Estimates for ideal, clean interfaces

At the estimated r²SCAN+rVV10 level, Pnma Co2Si(001) on R-3m MgCN2(11-20) (remark: this method failed a lab check: work of separation) shows a work of separation of 0.89 J/m².

According to estimated r²SCAN+rVV10, cubic CoSi₂ (110)/cubic LaPb₃ (100) has a work of separation of 2.11 J/m².

According to estimated r²SCAN+rVV10, bcc V (110)/cubic KCl (100) (remark: this method failed a lab check: work of separation) has a work of separation of 0.4 J/m².

At the estimated r²SCAN+rVV10 level, hexagonal VP (101̄0)/rhombohedral LaCuO₂ (011̄2) (remark: this method failed a lab check: work of separation) shows a work of separation of 1.19 J/m².

According to estimated r²SCAN+rVV10, cubic RbCl (100)/cubic AlP (110) has a work of separation of 0.3 J/m².

According to estimated r²SCAN+rVV10, Pm-3m ThRh3(111) on R-3m RbHoO2(0001) (remark: this method failed a lab check: work of separation) has a work of separation of 0.44 J/m².

According to estimated r²SCAN+rVV10, cubic ScS (100)/rutile RuO₂ (100) has a work of separation of 3.11 J/m².

According to estimated r²SCAN+rVV10, Mo (110)/ruthenium diboride-type RuB₂ (110) (remark: this method has passed no lab check, and failed one on pairs that react) has a work of separation of 5.01 J/m².

According to estimated r²SCAN+rVV10, WC-type MoP (101̄0)/rock-salt LuN (100) (remark: this method failed a lab check: work of separation) has a work of separation of 1.72 J/m².

According to estimated r²SCAN+rVV10, D022 NbGa₃ (112)/rhombohedral Sb (011̄5) has a work of separation of 1.05 J/m².

According to estimated r²SCAN+rVV10, I41md NbAs(001) on Cmc21 Rb2S3(010) (remark: this method failed a lab check: work of separation) has a work of separation of 3.01 J/m².

According to estimated r²SCAN+rVV10, hexagonal Sc₅Ge₃ (101̄0)/perovskite NdScO₃ (001) (remark: this method failed a lab check: work of separation) has a work of separation of 2.31 J/m².